| Compound | Symmetry | Method | Remark | Result |
|---|---|---|---|---|
| Mg₃Zn₅SiSnAs₈ | #14 | ML-r2SCAN+SOC | - | spin-splitting coefficient αVB 0.0000 eV Å |
| Ra₂GdSbO₆ | #1 | ML-DFT-r2SCAN | - | magnetization 0.508 T |
| Cd₃(SeO₄)(TeO₃)₂ | #4 | ML-r2SCAN+rVV10 | - | E_coh with spin-orbit coupling 3.58 eV per atom |
| film of Ta₂AlC on AlP(110) | - | ML-r2SCAN with HSE06 band edges | this method failed a lab check | hole barrier height 1.89 eV |